These calculated values have been blurred a little, so none is exact

We ran approximate HSE06 on the nearest-neighbour pair of a single N atom replacing O and N substituting for O in theta-Al2O3 and found that its Fermi-level-dependent binding energy at the conduction band's bottom is -0.91 eV.

When a single O vacancy immediately neighbouring N on the O sublattice in monoclinic ZrO2 is calculated with approximate HSE06 (remark: N_O–v_O(+6) may not be converged), the charge-conserving binding energy for N_O(+4) + v_O(+2) → N_O–v_O(+6) is -1.19 eV.

We ran approximate HSE06 on the H interstitial in the first coordination shell of Si at a site normally held by N in β-Si3N4 (P63/m) and found that its neutral complex dissociation energy is 3.62 eV.

We ran approximate HSE06 on Al on Si's site next to B on Si's site in diamond cubic Si (Fd-3m) and found that its pair binding energy for a Fermi level at mid-gap is -0.09 eV.

We ran approximate HSE06 on tungsten replacing a hafnium atom beside carbon replacing an oxygen atom in Hf0.5Zr0.5O2 in hafnia's polar orthorhombic form, with Hf and Zr in alternate (001) planes and found that its binding energy (positive if they attract) (C_O(-2) + W_Hf(+2) → C_O–W_Hf(0)) is 3.25 eV.

When substitutional Ti on the Ga sublattice next to a vacancy on the Ga site in beta-Ga2O3 (C2/m) is calculated with approximate HSE06 (remark: v_Ga can rearrange into a lower defect), the binding energy of the neutral pair is 3.22 eV.

When the As-on-Ga substitution as a nearest neighbour of one Sn atom in place of a host Ga atom in cubic GaAs is calculated with approximate HSE06, the binding energy (positive if they attract) (Fermi level at the valence band's top) is -0.52 eV.

We ran approximate HSE06 on interstitial Na with substitutional Ga on the Si site as its nearest neighbour in low quartz (SiO2) and found that its defect-pair binding energy for Ga_Si(-1) + Na_i(+1) → Ga_Si–Na_i(0) is 1.36 eV.

We ran approximate HSE06 on Ga on Si's site next to Mg on Si's site in 4H-SiC and found that its neutral-state association energy is 0.52 eV.

We ran approximate HSE06 on the S_O-N_i complex in monoclinic HfO2 (remark: S_O–N_i(+8) may not be converged; S_O–N_i can rearrange into a lower defect; the host may rearrange around S_O(+6); S_O(+6) may not be converged; N_i can rearrange into a lower defect; a level of S_O–N_i may be missing) and found that its complex binding energy for total charge +8 is -1.82 eV.

When Ti in place of one In atom paired with substitutional Zn on the In sublattice in bixbyite In2O3 (Ia-3) is calculated with approximate HSE06 (remark: the host may rearrange around Ti_In–Zn_In(+2); the host may rearrange around Zn_In(+1)), the complex binding energy with E_F at the host's own trapped hole's level is -0.29 eV.

When the In_Ge-Si_Ge pair in diamond-cubic Ge is calculated with approximate HSE06, the pair binding energy for a Fermi level at mid-gap is -0.26 eV.

When a complex of Zr on the La site and an extra, interstitial H atom in hexagonal La2O3 is calculated with approximate HSE06 (remark: a level of Zr_La(0) may be missing), the charge-neutral pair binding energy is 2.88 eV.

We ran approximate HSE06 on the C-on-N substitution immediately neighbouring Ca substituting for Al in wurtzite AlN (P63mc) and found that its complex binding energy, C_N(-1) + Ca_Al(-1) → C_N–Ca_Al(-2) is -1.07 eV.

We ran approximate HSE06 on interstitial O paired with interstitial O in InGaZnO4 (P2/m) (an ordered alloy) and found that its binding energy (positive if they attract) (Fermi level at the conduction band's bottom) is 0.02 eV.

When B occupying one Ga site paired with one In atom in place of a host Ga atom at nearest-neighbour distance in wurtzite GaN (P63mc) is calculated with approximate HSE06, the Fermi-level-dependent binding energy at mid-gap is -0.11 eV.